{"formula": "V3NiSbRu3", "sg": "Pm-3, No. 200", "xc": "ML-PBEsol+SOC", "intrinsic resistivity at 300 K [μΩ cm]": 84}
{"formula": "SiSeS", "sg": "Cmmm, No. 65", "case": "silicon-site arsenic", "xc": "ML-HSE06", "remark": "further charges may be stable", "(0/+) CTL above the VBM [eV]": 1.21}
{"formula": "Al5Ag3La2", "sg": "Ibam, No. 72", "xc": "ML-r²SCAN", "bulk modulus [GPa]": 82}
{"formula": "Ag7Na7BaTe8", "sg": "P4/nmm, No. 129", "case": "neutral tellurium vacancy, μ_Te at the Te-rich limit", "xc": "ML-r²SCAN+rVV10", "formation energy E_f [eV]": 2.36}
{"formula": "FeAs2(001) grown on AgInTe2(001)", "xc": "ML-r²SCAN+rVV10", "remark": "this method failed a lab check", "work of separation [J/m^2]": 1.43}
{"formula": "Pb3Pt4(113) surface", "sg": "Cmcm, No. 63", "xc": "ML-r²SCAN", "workfunction [eV]": 4.27}
{"formula": "Ag14Sb19Se31Si36 glass", "xc": "ML-r²SCAN+rVV10", "remark": "a learned potential made the glass", "density ρ [g/cc]": 5.01}
{"formula": "InB3As4", "sg": "P-43m, No. 215", "case": "interstitial boron", "xc": "ML-HSE06", "remark": "further charges may be stable", "(0/+) CTL above the VBM [eV]": 0.58}
{"formula": "ZrTa2B6", "sg": "P6/mmm", "case": "(20-21) surface", "xc": "ML-r²SCAN", "workfunction [eV]": 4.18}
{"formula": "Mo2KO5", "sg": "R-3, No. 148", "xc": "ML-r²SCAN", "E_f [eV per atom]": -2.12}
{"formula": "Sn2Ag2Si3P6", "sg": "I-42m, No. 121", "xc": "ML-HSE06", "estimated band-gap energy [eV]": 0.54}
{"formula": "Ag2VO6As", "sg": "P-1, No. 2", "case": "neutral silver vacancy, μ_Ag at the Ag-rich limit", "xc": "ML-r²SCAN", "formation energy E_f [eV]": 1.12}
{"formula": "interface of Si0.1875Ge0.8125 with Si0.84375Ge0.15625, (110) orientation, at the in-plane lattice constant of Ge", "xc": "ML-HSE06+SOC", "remark": "this method failed a lab check", "conduction band offset (Si0.84375Ge0.15625 relative to Si0.1875Ge0.8125) [eV]": -0.37}
{"formula": "K4P3", "sg": "Cmcm, No. 63", "xc": "ML-HSE06", "estimated band-gap energy [eV]": 0.00}
{"formula": "Sn3LiNa2N3", "sg": "Cmc21, No. 36", "xc": "ML-r²SCAN+rVV10", "bulk modulus [GPa]": 57}
{"formula": "RbIn3Cr2O14Na6", "sg": "P-1, No. 2", "xc": "ML-r²SCAN", "hole effective mass mp* [m₀]": 10.2}
{"formula": "Ca10Ge6F(101) surface", "sg": "I-42m, No. 121", "xc": "ML-r²SCAN", "specific surface energy [J/m^2]": 0.76}
{"formula": "MgLa2Si2", "sg": "P4/mbm, No. 127", "xc": "ML-r²SCAN", "intrinsic resistivity at 300 K [μΩ cm]": 62}
{"formula": "1L-SnS contacted by Pd(100)", "xc": "ML-r²SCAN+rVV10", "work of separation without relaxation [J/m^2]": 2.48}
{"formula": "InGdN2", "sg": "Pmc21, No. 26", "case": "indium-on-nitrogen antisite defect", "xc": "ML-HSE06", "remark": "further charges may be stable", "acceptor ionization energy (-/0) [eV]": 1.82}
{"formula": "Ru4CuO10", "sg": "P42/mnm, No. 136", "case": "neutral oxygen vacancy, μ_O at the O-rich limit", "xc": "ML-r²SCAN", "formation energy E_f [eV]": 2.89}
{"formula": "monolayer BiOCl on TaS2", "xc": "ML-r²SCAN+rVV10 with HSE06 band edges", "remark": "this method failed a lab check", "ΦBn [eV]": 1.42}
{"formula": "RuO2 on top of AlSb(001)", "xc": "ML-r²SCAN", "areal energy density of the interface [J/m^2]": -4.74}
{"formula": "1L-SnS2 contacted by PdTe2", "xc": "ML-r²SCAN+rVV10 with HSE06 band edges", "remark": "this method failed a lab check", "ΦBn [eV]": 0.26}
{"formula": "WO7N2", "sg": "P-421m, No. 113", "xc": "ML-SCAN", "E_f [eV per atom]": -0.94}
{"formula": "Nb4Zr3N7", "sg": "I4/mmm", "xc": "ML-r²SCAN", "intrinsic resistivity at 300 K [μΩ cm]": 33.7}
{"formula": "Pt2In5Ba(121) surface", "sg": "Immm, No. 71", "xc": "ML-r²SCAN", "specific surface energy [J/m^2]": 0.73}
{"formula": "FeP4", "sg": "C2/c", "case": "interstitial B", "xc": "an ML model of the study of a defect (r²SCAN, against HSE06's band edges)", "remark": "further charges may be stable", "energy of formation of the defect with the Fermi energy at the gap centre, in the growth limit that favours it [eV]": 3.73}
{"formula": "RhRuZr2(331) surface", "sg": "Fm-3m, No. 225", "xc": "ML-r²SCAN", "workfunction [eV]": 3.77}
{"formula": "a-PNbO4 on InAlAs2", "xc": "ML-r²SCAN with hybrid band edges", "remark": "a learned potential made the glass; this method failed a lab check", "electron tunneling barrier [eV]": 0.77}
{"formula": "2L-GeSb2S4", "xc": "ML-r²SCAN+rVV10", "remark": "this method failed a lab check", "work of separation [J/m^2]": 0.304}
{"formula": "K3Ta2AsS11", "sg": "Cc", "xc": "ML-r²SCAN", "hole effective mass mp* [m₀]": 8.6}